Every entry in this file is a machine-learned estimate of what the listed functional would return, not a calculated or measured result. Some random noise has been added.

Here the separation energy per unit area (after relaxation, impurity kept on the side that minimizes the energy) for Sb(0001) on monazite-type LaPO4(010) with Cl at a dose of 9.3e14 cm^-2 where the two meet (remark: this method failed a lab check: a work of adhesion's change between two substrates) is given by estimated r2SCAN+rVV10 as 0.4 J/m².
[estimated HSE06] The binding energy (energy released when two neutral defects form a neutral pair) for the first-neighbour pair formed by the O-on-Si substitution and the La_Si substitutional defect in Si (Fd-3m) is 3.31 eV.
This section concerns the F interstitial with the Mg-on-Ge substitution as its nearest neighbour in SiGe (F-43m), whose defect binding energy (pair and separate parts all uncharged, positive means bound) in estimated HSE06 is 1.9 eV.
Here the binding energy (separated minus paired, all defects neutral) for GeO2 (P42/mnm) containing one Y atom in place of a host Ge atom and an extra Li atom between lattice sites as nearest neighbours is given by estimated HSE06 as 3.7 eV.
The entry for an interface between ScZn (relaxed from COD 1527719) and Si(001) containing a single Bi atom replacing Si (remark: an idealized interface) records the estimated r2SCAN energy of segregation (dopant at the optimal interface site minus dopant in the semiconductor) as -1.69 eV.
Note that the estimated HSE06 neutral-state binding energy for the H_O substitutional defect next to Re substituting for Sn in litharge-type SnO is about 0.95 eV.
The estimated r2SCAN result for the solute segregation energy (energy with the dopant at its preferred interface site less that with it in the semiconductor) of substitutional P on the Si site at the plane of contact between amorphous Ti0.8Si0.2O2 and SiGe(001) (remark: an idealized interface; a learned potential made the glass) is -1.0 eV.
